Machine-learning estimates, not calculations

{"compound": "cubic yttrium sesquioxide", "space_group": "Ia-3", "system": "defect pair of a C dopant on an O site and a Si dopant on an Y site", "method": "ML-estimated DFT-HSE06", "remark": "shallow levels aren't counted", "trap level Et − Ev (2+/+) [eV]": 3.27}
{"compound": "wurtzite gallium mononitride", "system": "defect pair of a Mn dopant on a Ga site and Cr at an interstitial site", "method": "ML-estimated DFT-HSE06", "binding energy Eb (neutral defects, positive means attraction) [eV]": 2.68}
{"compound": "SiC", "space_group": "F-43m", "system": "Sn migration by the vacancy mechanism, 3C, on C's site, paired with a vacancy of C, charge -2", "method": "ML-DFT-r2SCAN", "migration barrier [eV]": 4.91}
{"compound": "zincite (zinc monoxide)", "system": "defect pair of a Fe dopant on a Zn site and a Si dopant on a Zn site", "method": "ML-predicted DFT-HSE06", "binding energy Eb (EF at midgap, positive means attraction) [eV]": -0.45}
{"compound": "diamond-cubic germanium", "system": "Au-vacancy complex", "method": "ML-estimated DFT-HSE06", "binding energy Eb (Au_Ge⁻ + V_Ge²⁻ → (Au_Ge-V_Ge)³⁻, positive means attraction) [eV]": 1.37}
{"compound": "c-elemental silicon", "system": "defect pair of substitutional Se and Fe at an interstitial site", "method": "ML-DFT-HSE06", "binding energy Eb (neutral defects, positive means attraction) [eV]": 0.57}
{"compound": "cubic boron nitride", "system": "defect pair of an I dopant on a N site and an O dopant on a N site", "method": "ML-predicted DFT-HSE06", "binding energy Eb (I_N⁰ + O_N⁺ → (I_N-O_N)⁺, positive means attraction) [eV]": 1.55}
{"compound": "rutile tin(IV) oxide", "space_group": "P42/mnm", "system": "defect pair of a S dopant on an O site and a Si dopant on a Sn site", "method": "surrogate DFT-HSE06", "binding energy Eb (S_O⁰ + Si_Sn⁰ → (S_O-Si_Sn)⁰, positive means attraction) [eV]": 0.44}
{"compound": "cubic boron monoarsenide", "space_group": "F-43m", "system": "defect pair of an O dopant on an As site and a B-site vacancy", "method": "ML-predicted DFT-HSE06", "binding energy Eb (O_As⁺ + V_B⁰ → (O_As-V_B)⁺, positive means attraction) [eV]": 1.52}
{"compound": "α-calcium difluoride", "system": "defect pair of a Cd dopant on a Ca site and a Zr dopant on a Ca site", "method": "surrogate DFT-HSE06", "remark": "shallow levels aren't counted", "trap level Et − Ev (+/0) [eV]": 7.23}
{"compound": "HfSiO4", "space_group": "I41/amd", "system": "Fe on Si's site next to Y on Hf's site", "method": "surrogate DFT-HSE06", "remark": "shallow levels aren't counted", "trap level Et − Ev (+/0) [eV]": 0.86}
{"compound": "cubic Sc2O3", "space_group": "Ia-3", "system": "Ge on Sc's site next to Zr on Sc's site", "method": "ML-predicted DFT-HSE06", "remark": "shallow levels aren't counted", "trap level Et − Ev (2+/0) [eV]": 3.74}
{"compound": "alpha-Al2O3", "space_group": "R-3c", "system": "F on O's site next to interstitial Mn", "method": "surrogate DFT-HSE06", "remark": "shallow levels aren't counted", "trap level Et − Ev (3+/2+) [eV]": 2.98}
{"compound": "InGaZnO4", "space_group": "P2/m", "system": "Lu on Zn's site next to interstitial H, an ordered alloy", "method": "estimated DFT-HSE06", "binding energy Eb (Lu_Zn⁺ + H_i⁺ → (Lu_Zn-H_i)²⁺, positive means attraction) [eV]": -0.18}
{"compound": "β-gallium sesquioxide", "system": "diffusion of interstitial C, q=+2", "method": "surrogate DFT-r2SCAN", "migration barrier [eV]": 1.27}
{"compound": "β-trisilicon tetranitride", "space_group": "P63/m", "system": "defect pair of a Mg dopant on a Si site and a Zr dopant on a Si site", "method": "surrogate DFT-HSE06", "remark": "shallow levels aren't counted", "trap level Et − Ev (−/2−) [eV]": 1.52}